Calculated results with some random noise added

approximate HSE06 predicts that a nearest-neighbor pair of an extra, interstitial N atom and Si on the Hf site in monoclinic HfO2 (remark: the host may rearrange around Si_Hf–N_i(-3)) has a -1/-3 ionization level above the VBM of 3.3 eV.
approximate HSE06 predicts that substitutional S on the Si site immediately neighbouring Au on the Si sublattice in silicon has a thermodynamic +1/0 level above the valence band of 0.72 eV.
approximate HSE06 predicts that the V_Ga-V_N pair in wurtzite GaN (remark: a lower state of v_Ga–v_N(+2) may be missing) has an energy of the +3/+2 transition above the valence band top of 0.31 eV.
approximate HSE06 gives Hf on Al's site next to Y on Al's site in α-Al2O3 a thermodynamic 0/-1 level above the valence band of 6.61 eV.
approximate HSE06 gives a single Y atom replacing La with an empty O lattice site as its nearest neighbour in hexagonal La2O3 a ε(+2/+1) above the valence band maximum of 4.04 eV.
approximate HSE06 gives an Al atom occupying a Si site next to F on the C site in 4H-SiC in P63mc a transition level above valence band (+2/0) of 1.53 eV.
approximate HSE06 gives Ga on the Mg sublattice directly beside a vacancy on the O sublattice in rock-salt MgO a ε(+1/0) above the valence band maximum of 5.07 eV.
approximate HSE06 gives Na on the Zn sublattice with a single N atom replacing O as its nearest neighbour in wurtzite ZnO (remark: N_O–Na_Zn(+4) may not be converged) a position of the +4/+2 level above the VBM of 0.67 eV.
approximate HSE06 predicts that Be substituting for Al paired with Hf in place of one Al atom in wurtzite AlN has a transition level above valence band (0/-1) of 5.01 eV.
approximate HSE06 predicts that a complex of H at an interstitial site and an empty Zn lattice site at nearest-neighbour separation in InGaZnO4 in P2/m (an ordered alloy) (remark: the host may rearrange around v_Zn–H_i(+2); a lower state of v_Zn–H_i(+2) may be missing; the host may rearrange around v_Zn–H_i(+1)) has a transition level for +2/+1 relative to the VBM of -0.43 eV.
approximate HSE06 predicts that N substituting for O directly beside the H interstitial in α-quartz GeO2 in P3121 has a ε(+1/0) − E_V of 1.59 eV.
approximate HSE06 predicts that a vacant Sc site in the first coordination shell of the N_O substitutional defect in cubic Sc2O3 has a transition level above valence band (-3/-4) of 3.39 eV.